Note: every value here is a machine-learned estimate of the named method's result; none was calculated or measured. Some random noise has been added.

For reference, the estimated r2SCAN segregation energy (final minus initial energy as the dopant leaves the semiconductor interior for the best interface site) for the magnesium-on-Ge substitution at the interface of ScGe on Ge(100) (remark: an idealized interface) is about -2.0 eV.
The estimated r²SCAN+rVV10 number for the relaxed film-substrate work of separation of a layer of NiAl(110) on a substrate of ZrSi(111) with a sheet density of 7.0e14 fluorine atoms per cm² sandwiched between them (remark: this method has passed no lab check, and failed one on pairs that react) is 1.2 J/m².
For interstitial sodium in the interfacial region of Pb/Si(110) (remark: an idealized interface), the estimated r2SCAN segregation energy per atom (most stable interface position minus a position inside the semiconductor) is -1.7 eV.
In this work, the work of separation for the TiAl(101)/Al-terminated Ti$_2$AlN(0001) stack with 4.7e14 atoms/cm² of silicon between the layers (remark: not checked against measurements) at the estimated r2SCAN level is 2.2 J/m².
The estimated r2SCAN data give the best-site segregation energy (interface minus semiconductor interior) for one vanadium atom in an interstitial position at the interface between VB (relaxed from COD 2107291) and Ge(100) (remark: an idealized interface) as about -4.0 eV.
According to estimated HSE06, the complex binding energy for neutral defects (positive if bound) for the (Ge_Ga–Mo_Ga) defect complex in gallium arsenide equals 0.69 eV.
The estimated HSE06 result for the Eb (isolated defects minus complex) for neutral pair from neutral constituents of the Cr_i-Al_i complex in 2H-WSe2 is 0.6 eV.
Here the segregation energy (final minus initial energy as the dopant leaves the semiconductor interior for the best interface site) for the a-Al$_2$Ti$_2$O$_7$/Si(100) heterointerface hosting arsenic occupying one Si site (remark: an idealized interface; a learned potential made the glass) is given by estimated r2SCAN as -0.9 eV.
Next is the Au(001)/NiSi(011) stack with nitrogen at a dose of 8.1e14 cm^-2 between the layers (remark: not checked against measurements), where estimated r2SCAN puts the relaxed work of separation (impurity left on the energetically preferred surface) at 1.01 J/m².
For the pair binding energy (> 0 is attractive) for neutral defects for vanadium at an interstitial site paired with Se replacing Ge in zinc-blende SiGe (ordered alloy), the estimated HSE06 value is 1.1 eV.
Estimated HSE06 binding energy of the complex (energy released on pairing) for neutral pair from neutral constituents for interstitial Li next to interstitial Zn in ceria (CeO2) (Fm-3m): about 1.1 eV.
For the Pd(111)/baddeleyite-type ZrO$_2$(111) boundary decorated with 7.1 nitrogen atoms per square nanometre (remark: this method failed a lab check: a work of adhesion's change between two substrates), estimated r²SCAN+rVV10 gives the work of separation (relaxed separated slabs minus the joined interface, per unit area, with the impurity on its preferred side) as 0.36 J/m².
Result for a layer of CuPd(110) on a substrate of VN(001) with carbon at a dose of 2.7e14 cm^-2 sandwiched between them (remark: not checked against measurements), estimated r2SCAN level, relaxed work of separation (impurity left on the energetically preferred surface): about 1.3 J/m².
Q: What is the estimated HSE06 binding energy E_b (energy released on pairing) for neutral defects for the Li–vacancy complex (Li_Zr–V_Hf) in HfZrO4 (Pc, ordered alloy structure)? A: 0.9 eV.
Note on substitutional boron located at the SiGe(110)/SrSi boundary (remark: an idealized interface): segregation energy per dopant atom with estimated r2SCAN is -0.42 eV.
